These notes report only estimates from a machine-learned model of what the named methods would give, not calculations or measurements. Some random noise has been added.

When one Y atom in place of a host Ge atom immediately neighbouring a single P atom replacing Si in SiGe (F-43m) is treated with ML-predicted HSE06, the binding energy (energy released when two neutral defects form a neutral pair) is about 2.6 eV.
For reference, the ML-predicted HSE06 binding energy (neutral pair relative to its separate neutral parts, positive if bound) for Ge containing C substituting for Ge and substitutional Sb as nearest neighbours is 0.01 eV.
Evaluating the stepwise interstitial binding energy for a single Li interstitial trapped by a vacant site bordered by three Sn in substitutional positions in germanium (remark: all defects neutral) with ML-predicted HSE06 gives 1.0 eV.
For Cr at an interstitial site adjacent to a single Nb atom replacing Ge in SiGe (F-43m), ML-predicted HSE06 gives the binding energy (drop in energy from two distant neutral defects to one neutral pair) as about 2.2 eV.
In the ML-predicted HSE06 description of Si containing a single Sc interstitial attached to a vacancy with one Sb on neighbouring lattice sites (remark: all defects neutral), the stepwise interstitial binding energy is 3.16 eV.
Evaluating the neutral-state binding energy for the nearest-neighbour pair of Cd substituting for Si and the W_i defect in Si (Fd-3m) with ML-predicted HSE06 gives 1.8 eV.
We consider the nearest-neighbour pair of the In_Ge substitutional defect and P occupying one Si site in SiGe, ordered as zinc blende (the real alloy is random) (remark: all defects neutral), for which the ML-predicted HSE06 binding energy is 2.4 eV.
The pairing energy (isolated neutral defects minus neutral pair, positive if bound) that ML-predicted HSE06 assigns to interstitial Ni and the H_i defect on neighbouring sites in Si (Fd-3m) is about 1.0 eV.
For the defect-pair binding energy of a defect pair in SiGe with one P atom in place of a host Si atom next to the Pt-on-Si substitution (remark: all defects neutral), ML-predicted HSE06 yields 1.2 eV.
Going by ML-predicted HSE06, the trap binding energy (last interstitial only, all species neutral, positive if trapped) for interstitial S trapped by a monovacancy with two Se substituted in its first shell in silicon should be 3.8 eV.
For the interstitial detachment energy (cost of moving the added interstitial far from the cluster, all species neutral) for the vacancy-centred Zn2V cluster in silicon after capturing an extra Ta atom between lattice sites, the ML-predicted HSE06 value is 2.4 eV.
Applied to substitutional Nb on the Ge site with Te occupying one Ge site as its nearest neighbour in Ge (Fd-3m), ML-predicted HSE06 gives the defect-pair binding energy (all species neutral, positive for attraction) as 1.07 eV.
In this work, the pair binding energy (energy of the isolated neutral defects minus that of the neutral pair) for the nearest-neighbour pair of substitutional Cr on the Si site and an interstitial Li atom in Si at the ML-predicted HSE06 level is 1.4 eV.
The ML-predicted HSE06 pairwise binding energy for As at a site normally held by Si in the first coordination shell of the Hf-on-Si substitution in silicon (remark: all defects neutral) is about 0.8 eV.
